None of the values below was calculated or measured; each is a machine-learned estimate of what the named method would yield. Some random noise has been added.

The surrogate hybrid DFT (HSE06) number for the binding energy for neutral defects (> 0 is attractive) of Te on O's site next to Zn on Mg's site in MgO (Fm-3m) is 1.3 eV.
According to surrogate hybrid DFT (HSE06), the binding energy of the complex for neutral pair from neutral constituents (> 0 is attractive) for an O–Sc defect pair (O(i)–Sc(i)) in cubic ZnS equals 5.1 eV.
Evaluating the binding energy E_b for neutral defects (energy released on pairing) for the Al_i–Mo_Zn pair in zinc-blende ZnSe (F-43m, #216) with surrogate hybrid DFT (HSE06) gives 1.2 eV.
The value we adopt for the surrogate hybrid DFT (HSE06) pairing energy (positive means attraction) for neutral pair from neutral constituents of the (Hf_Ce + Sb_O) complex in ceria (CeO2) (Fm-3m, cubic) is 3.19 eV.
Estimated E_b (isolated defects minus complex) for neutral pair from neutral constituents for Se replacing O adjacent to Zr at an interstitial site (Se_O–Zr_i) in beta-gallium(III) oxide (C2/m) (surrogate hybrid DFT (HSE06)): -1.31 eV.
At the surrogate hybrid DFT (HSE06) level, the binding energy (positive if they attract) (between neutral defects) for Li on Ga's site next to P on Ga's site in β-Ga2O3 (C2/m) is about 5.4 eV.
Within the surrogate hybrid DFT (HSE06) approximation, the binding energy E_b (neutral pair from neutral constituents, positive means attraction) for the Cl-Sc pair (Cl_i–Sc_La) in A-lanthanum(III) oxide takes the value 0.99 eV.
What does surrogate hybrid DFT (HSE06) give for the binding energy of the complex for neutral defects (positive if bound) of the C-Ag pair (C_W–Ag_W) in 2H-tungsten diselenide (P63/mmc)? 1.3 eV.
The surrogate hybrid DFT (HSE06) result for the defect-pair binding energy (all species neutral, positive for attraction) of a defect pair in 1L MoS₂ with substitutional Cu on the Mo site next to Se on the S sublattice is 0.6 eV.
Using surrogate hybrid DFT (HSE06), we find that the complex binding energy (neutral defects, positive means attraction) for a defect pair of arsenic incorporated on the oxygen sublattice and the silver interstitial (As(O)–Ag(i)) in rutile SnO2 is 2.0 eV.
Surrogate hybrid DFT (HSE06) predicts the pair binding energy (neutral defects, > 0 is attractive) for Se on F's site next to interstitial Au in CaF2 (Fm-3m) to be 1.78 eV.
With surrogate hybrid DFT (HSE06), the binding energy (positive if they attract) (between neutral defects) for a complex of a Sb substitutional on C and an interstitial Cr atom (Sb_C–Cr_i) in 3C-silicon carbide is 0.3 eV.
The value we adopt for the surrogate hybrid DFT (HSE06) binding energy (positive if they attract) (between neutral defects) of Cu substituting for Ga adjacent to an interstitial vanadium atom in gallium(III) antimonide-I is 1.63 eV.
Applied to a Cu–Pd defect pair (Cuᵢ–Pd_Ga) in alpha-GaN, surrogate hybrid DFT (HSE06) gives the E_bind (positive if bound) for neutral defects as 2.6 eV.
The surrogate hybrid DFT (HSE06) result for the binding energy (positive if they attract) (between neutral defects) of a defect pair of a Ru atom occupying an Al lattice site and a vanadium interstitial in alpha-aluminum(III) oxide (No. 167) is 3.0 eV.
